Machine-learning estimates, not calculations

* 2H-WSe2 (P63/mmc), interstitial Mn atom paired with the K interstitial at nearest-neighbour distance: estimated HSE06 (remark: shallow levels aren't counted) thermodynamic +2/+1 level above the valence band 0.96 eV
* HfO2 (Pca21), arsenic replacing an oxygen atom paired with substitutional yttrium on the hafnium sublattice: surrogate HSE06 (remark: shallow levels aren't counted) transition level above valence band (+2/0) 2.32 eV
* w-AlN, Ge on Al's site next to interstitial Be: ML-HSE06 (remark: shallow levels aren't counted) +3/+1 level relative to the VBM 2.84 eV
* theta-Al2O3 (C2/m), Cl_O-Sn_Al pair: ML-estimated HSE06 (remark: shallow levels aren't counted) E(0/-2) − E_VBM 6.48 eV
* 4H-SiC, Te on the C sublattice and an interstitial N atom on neighbouring sites: surrogate HSE06 (remark: shallow levels aren't counted) location of ε(+2/+1) above the valence band edge 0.3 eV
* silicon, nearest-neighbour pair of a single Au atom replacing Si and substitutional Ag on the Si site: ML-predicted HSE06 (remark: shallow levels aren't counted) 0/-1 thermodynamic level (from VBM) 0.69 eV
* rhombohedral LaAlO3, Be in place of one Al atom next to a Ge atom occupying a La site: surrogate HSE06 (remark: shallow levels aren't counted) transition level above valence band (+1/0) 0.76 eV
* Hf0.5Zr0.5O2 in hafnia's polar orthorhombic form, with Hf and Zr in alternate (001) planes, boron replacing a hafnium atom next to a S_O substitution: ML-estimated HSE06 (remark: shallow levels aren't counted) ε(-1/-3) above the valence band maximum 5.43 eV
* fluorite CaF2, vacancy left by a missing Ca atom as a nearest neighbour of one Ga atom in place of a host Ca atom: estimated HSE06 (remark: shallow levels aren't counted) ε(0/-1) − E_V 1.55 eV
* c-BN, Ta substituting for B paired with a Cu interstitial: ML-HSE06 (remark: shallow levels aren't counted) 0/-1 thermodynamic level (from VBM) 4.97 eV
* monoclinic ZrO2, one F atom in an interstitial position with a single C atom replacing Zr as its nearest neighbour: surrogate HSE06 (remark: shallow levels aren't counted) +1/0 level relative to the VBM 0.86 eV
* cubic GaAs, complex of a Mo atom occupying a Ga site and Zn replacing a Ga atom: ML-estimated HSE06 (remark: shallow levels aren't counted) thermodynamic charge transition level (+1/0) from the valence band 0.48 eV
* C (Fd-3m), 1NN complex of Bi substituting for C with substitutional W on the C site: estimated HSE06 (remark: shallow levels aren't counted) ε(0/-1) − E_V 4.47 eV
* 2H-MoS2 (P63/mmc), Sr on the Mo site paired with interstitial Li: ML-estimated HSE06 (remark: shallow levels aren't counted) position of the +1/0 level above the VBM 0.06 eV
* zinc-blende ZnS (F-43m), Zn monovacancy immediately neighbouring one Li atom in an interstitial position: ML-HSE06 (remark: shallow levels aren't counted) ε(+1/-1) referenced to the valence band edge 0.37 eV
* ceria (CeO2) (Fm-3m), rhenium replacing a cerium atom next to titanium replacing a cerium atom: estimated HSE06 (remark: shallow levels aren't counted) energy of the +2/+1 transition above the valence band top 2.69 eV
* zinc-blende AlAs (F-43m), one Fe atom in place of a host Al atom and a single Fe atom replacing Al on neighbouring sites: ML-HSE06 (remark: shallow levels aren't counted) ε(0/-1) referenced to the valence band edge 1.07 eV
* tetragonal SrTiO3, nearest-neighbor pair of zirconium replacing a titanium atom and oxygen replacing a strontium atom: estimated HSE06 (remark: shallow levels aren't counted) ε(-1/-2) referenced to the valence band edge 2.52 eV
* A-type La2O3, Ca at a site normally held by La as a nearest neighbour of a single H interstitial: ML-estimated HSE06 (remark: shallow levels aren't counted) +1/0 charge-state transition energy above the VBM 0.61 eV
* zircon, ZrSiO4, 1NN complex of C at an interstitial site with one Ge atom in place of a host Si atom: surrogate HSE06 (remark: shallow levels aren't counted) energy of the -1/-2 transition above the valence band top 4.65 eV
* anatase TiO2, single In atom replacing Ti next to substitutional Se on the O site: estimated HSE06 (remark: shallow levels aren't counted) +1/-1 level relative to the VBM 1.99 eV
* alpha-quartz SiO2 (P3221), single Sc atom replacing Si immediately neighbouring one H atom in an interstitial position: ML-estimated HSE06 (remark: shallow levels aren't counted) location of ε(0/-2) above the valence band edge 6.35 eV
* bixbyite Y2O3, complex of substitutional Lu on the Y site and the F-on-O substitution at nearest-neighbour separation: ML-predicted HSE06 (remark: shallow levels aren't counted) -1/-2 ionization level above the VBM 5.65 eV